Approximate values: calculated results with some random noise added.

Within approximate r²SCAN (VASP, relaxed), the dopant segregation energy referenced to the bulk for the Si/amorphous Ti₀.₅₀Si₀.₅₀ interface (sample 14) with Sn in place of Si at site 3 of layer 1 (neighboring atoms: 4 Ti and 2 Si) comes to -0.5 eV.
With the approximate r²SCAN (VASP, relaxed) functional, the dopant segregation energy referenced to the bulk for B for Si in plane 2 (site 1, with 1 Ge and 3 Si as neighbours) at a contact of amorphous Ti0.50(Si,Ge)0.50 on Si0.5Ge0.5, sample 13 works out to -0.1 eV.
For the dopant segregation energy referenced to the bulk for a-Pt₀.₅₀Si₀.₅₀/Si (contact sample 1, dopant: Sb_Si, plane 2, site 1, NN: 4 Si), the approximate r²SCAN (VASP, unrelaxed, k points: 2, spin orbit: False) value is about -0.5 eV.
Checked the approximate r²SCAN (VASP, relaxed, spin orbit: False) dopant segregation energy referenced to the bulk for a-Ti₀.₅₀Si₀.₅₀/Si (contact sample 19, dopant: In_Si, plane 2, site 1, NN: 4 Si) and got -1.79 eV.
With approximate r²SCAN (VASP, relaxed, cutoff ev: 500, datasets: semicore), the dopant segregation energy referenced to the bulk for Ga for Si in the film (site 1, with 4 Ti and 3 Si as neighbours) at a contact of amorphous Ti0.50Si0.50 on Si, sample 3 is about -0.98 eV.
Approximate r²SCAN (VASP, relaxed) predicts the dopant segregation energy referenced to the bulk for As for Si in plane 2 (site 2, with 2 Ge and 2 Si as neighbours) at a contact of amorphous Ti0.50(Si,Ge)0.50 on Si0.5Ge0.5, sample 12 to be about -0.44 eV.
